Output of a DFT surrogate (not first-principles results).

With ML-DFT (r2SCAN), we obtain for Sc9Al6In3Pt2Au4 [#63] a −Re(ε)/Im(ε) at a wavelength of 633 nm of 0.07.